Estimates for ideal, clean interfaces

With ML-estimated r2SCAN+rVV10, we obtain for Pm-3m ZrIr3(111) on Pm-3m TbZn(110) an ideal work of separation of 3.8 J/m².
With ML-estimated r2SCAN+rVV10, we obtain for tetragonal TiAl3(001)/rhombohedral NiS(11-20) an ideal work of separation of 2.8 J/m².
Calculations on rutile RuO2(100)/orthorhombic Cu2SnTe3(121) with ML-estimated r2SCAN+rVV10 yield an ideal work of separation of 0.9 J/m².
With ML-estimated r2SCAN+rVV10, we obtain for W(110) on an OsO2(101) (rutile type) substrate (remark: this method has passed no lab check, and failed one on pairs that react) an ideal work of separation of 4.5 J/m².
Calculations on fcc Pd(100)/orthorhombic Fe3C(110) with ML-estimated r2SCAN+rVV10 yield an ideal work of separation of 4.1 J/m².
With ML-estimated r2SCAN+rVV10, we obtain for CrB-type TaB(111)/hexagonal TaB2(0001) an ideal work of separation of 5.5 J/m².
With ML-estimated r2SCAN+rVV10, we obtain for Rh(001) on a SnO2(100) (rutile type) substrate (remark: this method failed a lab check: a work of adhesion's change between two substrates) an ideal work of separation of 2.1 J/m².
Calculations on cubic LaZn(100)/wurtzite-derived Mg2PN3(100) with ML-estimated r2SCAN+rVV10 (remark: this method failed a lab check: work of separation) yield an ideal work of separation of 1.7 J/m².
With ML-estimated r2SCAN+rVV10, we obtain for Fd-3m NdMg2(111) on Pm-3m NiAl(111) an ideal work of separation of 3.1 J/m².
Calculations on I-42d AgAlS2(110) on P63/mmc BN(0001) with ML-estimated r2SCAN+rVV10 yield an ideal work of separation of 0.3 J/m².
With ML-estimated r2SCAN+rVV10, we obtain for WC-type ZrTe(10-10)/fcc Pt(111) an ideal work of separation of 1.8 J/m².
Calculations on wurtzite-derived Zn2PN3(100)/HfO2(010) [Pbca] with ML-estimated r2SCAN+rVV10 yield an ideal work of separation of 2.8 J/m².
Calculations on monoclinic Nb2Se(001)/hexagonal CdS(10-10) with ML-estimated r2SCAN+rVV10 (remark: this method failed a lab check: work of separation) yield an ideal work of separation of 0.9 J/m².
With ML-estimated r2SCAN+rVV10, we obtain for Fm-3m NiSi2(111) on I4/mmm WSi2(001) an ideal work of separation of 2.7 J/m².
With ML-estimated r2SCAN+rVV10, we obtain for cubic ZnS(110)/wurtzite-derived Zn2PN3(100) an ideal work of separation of 0.7 J/m².
Calculations on tetragonal YSi2(101)/orthorhombic Sr3As4(010) with ML-estimated r2SCAN+rVV10 (remark: this method failed a lab check: work of separation) yield an ideal work of separation of 1.2 J/m².